# Output of a DFT surrogate for possibly hypothetical materials (not simulated directly)

Task: estimate the ML-r2SCAN meta-GGA result for HfO4Ti [P2/c].
Answer: electron–LO-phonon coupling constant αe 3.8